Properties predicted by machine learning for real and hypothetical materials (not calculations):

an ML model of the study of adsorption in HSE06+D4 (starting from r²SCAN's structures) run on Ra₂ZnTeO₆ in Fm3̄m, (111) surface plane finished: OH adsorption energy (HSE06+D4) = 1.17 eV
ML-RPBE run on Y₄Pd₉Al₂₄ in C2/m, (021) surface plane finished: adsorption energy of atomic nitrogen at the GGA-RPBE level = -1.13 eV
an ML model of the study of adsorption in HSE06 (starting from r²SCAN's structures) run on ZrZnCu in P3₂12, (112̄1) surface plane finished: E_ads(O) from HSE06 = -2.52 eV
an ML model of the study of adsorption in HSE06+D4 (starting from r²SCAN's structures) run on Ni₄PtAl₃ in P4/mmm, (112) surface plane finished: CO adsorption energy (HSE06+D4) = -2.08 eV
an ML model of the study of adsorption in HSE06+D4 (starting from r²SCAN's structures) run on ScCo₂Ge₂ in I4/mmm, (001) surface plane finished: energy change on hydrogen adsorption using the HSE06 hybrid functional with Grimme's D4 dispersion = -0.13 eV
ML-RPBE run on Gd₄B₁₂IrRu in Cmmm, (100) surface plane finished: OH adsorption energy (RPBE) = -1.78 eV
ML-r²SCAN run on RhIrSb in P21/c, (10-1) surface finished: ΔE_H* (r2SCAN) = -0.72 eV
an ML model of the study of adsorption in HSE06 (starting from r²SCAN's structures) run on Sc2SiO5 in Pnnm, (101) surface finished: OH adsorption energy (HSE06) = 1.69 eV
ML-RPBE run on MgBeTe2 in I-42d, (102) surface finished: adsorption energy of atomic nitrogen at the GGA-RPBE level = 1.28 eV
ML-RPBE run on ZnGa₇Co₃Pt₂ in Cmc2₁, (010) surface plane finished: CO adsorption energy (RPBE) = -0.76 eV
an ML model of the study of adsorption in HSE06 (starting from r²SCAN's structures) run on SrPdAuGa₂ in I4̄m2, (112) surface plane finished: NH₃ adsorption energy (HSE06) = -0.73 eV
ML-RPBE run on Re₉Cu₇P₆ in P6̄2c, (101̄0) surface plane finished: adsorption energy of atomic hydrogen at the GGA-RPBE level = -0.64 eV
ML-RPBE run on Mn2Ni4RhGa in P4/mmm, (112) surface finished: adsorption energy of atomic oxygen at the GGA-RPBE level = -0.11 eV
ML-RPBE run on Lu₆HfMg₈Ag₉ in I4/mmm, (116) surface plane finished: adsorption energy of atomic hydrogen at the GGA-RPBE level = -0.72 eV
ML-r²SCAN run on Hf3Cu4Sn4 in Cm, (10-1) surface finished: ΔE_ads(H₂O) at the r²SCAN level = -1.01 eV
ML-RPBE run on Pb2O3 in R3c, (10-11) surface finished: adsorption energy of atomic carbon at the GGA-RPBE level = 3.67 eV